- CrPd9Bi2 (P4/mmm, no. 123): ML-r2SCAN meta-GGA predicted bandgap energy 0.0 eV
- Ba8Co3Pd2 (C2/m, no. 12): ML-r2SCAN meta-GGA ΔH_f 0.0 eV/atom
- NaGdTaNbO7 (Imma, no. 74): ML-r2SCAN meta-GGA directionally averaged lattice thermal conductivity κ_l at room temperature for a monoisotopic composition (Peierls–Boltzmann equation, r2SCAN) 2.0 W/(m·K)
- Rh3Ir2Pt4 (C2/m), (223) surface: ML-r2SCAN meta-GGA surface formation energy 2.1 J/m^2
- P63/mmc Ti2AlN(0001) on R-3c Al2O3(01-12): ML-r2SCAN+rVV10 (remark: this method failed a lab check) W_sep 2.3 J/m^2
- Y7Cu16Hf8GaTe32 (Cm, no. 8): ML-r2SCAN meta-GGA ΔH_f -0.8 eV/atom
- Ca2Ag2Al (C2/c, no. 15), Al and Ag on each other's sites, charge: 0: ML-r2SCAN meta-GGA defect formation energy E_form of a closely spaced antisite pair 0.3 eV
- melt-quenched amorphous Si0.66Y0.17Hf0.17OxNy (N/(N+O) = 0.49): ML-r2SCAN+rVV10 (remark: a learned potential made the glass) energy of formation -2.3 eV/atom
- La2NiSi2 (Cmcm), (010) surface: ML-r2SCAN meta-GGA work function Φ 2.2 eV
- Sr2BaO2(SO4) (P21): ML-r2SCAN meta-GGA ΔH_f -2.6 eV/atom
- melt-quenched amorphous Si0.39Ta0.38Ti0.15Ga0.08O2.15: ML-r2SCAN+rVV10 (remark: a learned potential made the glass) energy of formation -3.0 eV/atom
- hexagonal Zr5Al3C (0001)/rock-salt MgO (100): ML-r2SCAN+rVV10 (remark: this method failed a lab check) W_sep 1.1 J/m^2